# Learned estimates of DFT results for known or invented materials

Calculations on Te0.4As0.25Ge0.2Si0.15 glass with ML-r²SCAN+rVV10 (remark: a learned potential made the glass) yield a per-atom formation energy of 0.06 eV per atom.
Calculations on Sn0.63Si0.26W0.11O2.11 glass with ML-r²SCAN+rVV10 (remark: a learned potential made the glass) yield a per-atom formation energy of -2.05 eV per atom.
With ML-r²SCAN, we obtain for non-crystalline Co0.6B0.26Ba0.14 (remark: a learned potential made the glass) a per-atom formation energy of 0.04 eV per atom.
Calculations on Zr0.56La0.32Sc0.12O1.78 glass with ML-r²SCAN+rVV10 (remark: a learned potential made the glass) yield a per-atom formation energy of -3.73 eV per atom.
With ML-r²SCAN+rVV10, we obtain for amorphous In16Te60Se24 (remark: a learned potential made the glass) a per-atom formation energy of -0.12 eV per atom.
Calculations on Al0.76Zr0.16B0.08O1.58 glass with ML-r²SCAN+rVV10 (remark: a learned potential made the glass) yield a per-atom formation energy of -3.25 eV per atom.
Calculations on Hf0.62Nb0.25Zn0.13O2 glass with ML-r²SCAN+rVV10 (remark: a learned potential made the glass) yield a per-atom formation energy of -3.30 eV per atom.
Calculations on Al0.69Y0.31Ox glass with ML-r²SCAN+rVV10 (remark: a learned potential made the glass) yield a per-atom formation energy of -3.44 eV per atom.
With ML-r²SCAN+rVV10, we obtain for amorphous Mg30Ba29Sn27In14 oxide (remark: a learned potential made the glass) a per-atom formation energy of -2.40 eV per atom.
With ML-r²SCAN, we obtain for non-crystalline Fe0.89K0.06P0.05 (remark: a learned potential made the glass) a per-atom formation energy of 0.13 eV per atom.
With ML-r²SCAN+rVV10, we obtain for amorphous Al61Ti26Zr13 oxide (remark: a learned potential made the glass) a per-atom formation energy of -3.31 eV per atom.
With ML-r²SCAN+rVV10, we obtain for amorphous Al43Si32B25 oxide (remark: a learned potential made the glass) a per-atom formation energy of -2.93 eV per atom.
With ML-r²SCAN+rVV10, we obtain for Al0.44Hf0.4Ge0.16O1.78 glass (remark: a learned potential made the glass) a per-atom formation energy of -3.18 eV per atom.
Calculations on amorphous Ge23Se44S17Te16 with ML-r²SCAN+rVV10 (remark: a learned potential made the glass) yield a per-atom formation energy of -0.13 eV per atom.
With ML-r²SCAN+rVV10, we obtain for As0.48Ge0.29Te0.23 glass (remark: a learned potential made the glass) a per-atom formation energy of 0.10 eV per atom.
Calculations on amorphous Fe33B51Ta16 with ML-r²SCAN (remark: a learned potential made the glass) yield a per-atom formation energy of -0.13 eV per atom.
With ML-r²SCAN+rVV10, we obtain for Sn0.88Si0.12Ox glass (remark: a learned potential made the glass) a per-atom formation energy of -1.85 eV per atom.
With ML-r²SCAN+rVV10, we obtain for Se0.47Ge0.36Si0.17 glass (remark: a learned potential made the glass) a per-atom formation energy of -0.15 eV per atom.
Calculations on amorphous Fe52B24Sn24 with ML-r²SCAN (remark: a learned potential made the glass) yield a per-atom formation energy of 0.21 eV per atom.
Calculations on amorphous Si62Co27Ta11 oxide with ML-r²SCAN+rVV10 (remark: a learned potential made the glass) yield a per-atom formation energy of -2.75 eV per atom.
With ML-r²SCAN+rVV10, we obtain for amorphous Co91Hf9 oxynitride with 6% N (remark: a learned potential made the glass) a per-atom formation energy of -1.78 eV per atom.
With ML-r²SCAN+rVV10, we obtain for In0.35Sn0.31Si0.24Mg0.1O1.72 glass (remark: a learned potential made the glass) a per-atom formation energy of -2.16 eV per atom.
Calculations on amorphous Si59Te18C16Se7 with ML-r²SCAN+rVV10 (remark: a learned potential made the glass) yield a per-atom formation energy of 0.06 eV per atom.
Calculations on amorphous P59B41 with ML-r²SCAN (remark: a learned potential made the glass) yield a per-atom formation energy of -0.11 eV per atom.
With ML-r²SCAN+rVV10, we obtain for silicon hafnium aluminum oxynitride glass (Si0.43Hf0.39Al0.18O1.743N0.111) (remark: a learned potential made the glass) a per-atom formation energy of -3.14 eV per atom.
With ML-r²SCAN+rVV10, we obtain for Se0.8Sb0.12Ge0.08 glass (remark: a learned potential made the glass) a per-atom formation energy of -0.05 eV per atom.
Calculations on amorphous Ti63Al37 oxide with ML-r²SCAN+rVV10 (remark: a learned potential made the glass) yield a per-atom formation energy of -3.27 eV per atom.
With ML-r²SCAN+rVV10, we obtain for In0.38Te0.38Ge0.24 glass (remark: a learned potential made the glass) a per-atom formation energy of -0.11 eV per atom.
Calculations on Si0.46Te0.46La0.08 glass with ML-r²SCAN+rVV10 (remark: a learned potential made the glass) yield a per-atom formation energy of -0.11 eV per atom.
Calculations on Ti0.58Ge0.22Nb0.2O2.1 glass with ML-r²SCAN+rVV10 (remark: a learned potential made the glass) yield a per-atom formation energy of -2.84 eV per atom.
Calculations on amorphous Ag14Se86 with ML-r²SCAN+rVV10 (remark: a learned potential made the glass) yield a per-atom formation energy of 0.09 eV per atom.
Calculations on Si0.61Y0.2Zn0.14Na0.05O1.69 glass with ML-r²SCAN+rVV10 (remark: a learned potential made the glass) yield a per-atom formation energy of -2.99 eV per atom.